Estimated by a model fitted to DFT

## diamond cubic Si (Fd-3m), C on Si's site next to interstitial Mn
ML-HSE06 results
binding energy evaluated at mid-gap: 0.07 eV

## anatase TiO2, Zr_Ti-O_i complex
ML-predicted HSE06 results
binding energy (positive if they attract) (Zr_Ti(0) + O_i(-2) → Zr_Ti–O_i(-2)): 0.17 eV

## monoclinic ZrO2, Mn on Zr's site next to interstitial F
ML-predicted HSE06 results
binding energy of the +1 complex: 0.44 eV

## cubic CdTe, As substituting for Te next to Si at a site normally held by Cd
estimated HSE06 results
binding energy (positive if they attract) (between neutral defects): 1.96 eV

## germanium, interstitial H beside Sr in place of one Ge atom
ML-predicted HSE06 results
neutral binding energy: 1.49 eV

## wurtzite GaN (P63mc), F atom occupying a N site paired with a C_i interstitial
surrogate HSE06 results
binding energy (positive if they attract) (F_N(+2) + C_i(+2) → F_N–C_i(+4)): -1.94 eV

## 2H-WSe2, Mo at a site normally held by W paired with Ti substituting for W at nearest-neighbour distance
estimated HSE06 results
fixed-charge binding energy for Mo_W(0) + Ti_W(0) → Mo_W–Ti_W(0): -0.09 eV

## wurtzite AlN (P63mc), C on the N sublattice in the first coordination shell of Mn on the Al sublattice
ML-estimated HSE06 results
binding energy (positive if they attract) (C_N(-1) + Mn_Al(-1) → C_N–Mn_Al(-2)): -0.81 eV

## cubic diamond (C), Sb on C's site next to interstitial Cr
ML-predicted HSE06 results
association energy for Sb_C(+1) + Cr_i(+1) → Sb_C–Cr_i(+2): -0.58 eV

## HfO2 (Pca21), As_Hf substitution next to a zirconium atom occupying a hafnium site
surrogate HSE06 results
binding energy (positive if they attract) (As_Hf(-3) + Zr_Hf(0) → As_Hf–Zr_Hf(-3)): 0.15 eV

## InGaZnO4 (P2/m), interstitial Li and substitutional Be on the Ga site on neighbouring sites, an ordered alloy
estimated HSE06 results
energy gain upon Be_Ga(0) + Li_i(+1) → Be_Ga–Li_i(+1): 0.35 eV

## wurtzite ZnO, substitutional B on the Zn site paired with a single Li atom replacing Zn at nearest-neighbour distance
ML-estimated HSE06 results
association energy for B_Zn(+1) + Li_Zn(-1) → B_Zn–Li_Zn(0): 0.63 eV

## θ-Al2O3, Ba substituting for Al and a single Hf atom replacing Al side by side
ML-estimated HSE06 results
binding energy of the pair in charge state -1: 0.34 eV

## hexagonal BN, nearest-neighbour configuration of a single In atom replacing B and substitutional Mo on the B site
estimated HSE06 results
fixed-charge binding energy for In_B(0) + Mo_B(+1) → In_B–Mo_B(+1): 0.55 eV

## β-Ga2O3, Si on the Ga sublattice with Ca on the Ga sublattice as its nearest neighbour
ML-predicted HSE06 results
energy gain upon Ca_Ga(0) + Si_Ga(+1) → Ca_Ga–Si_Ga(+1): 0.33 eV

## litharge-type SnO, As on O's site next to Cd on Sn's site
surrogate HSE06 results
binding energy with pair and constituents neutral: 0.57 eV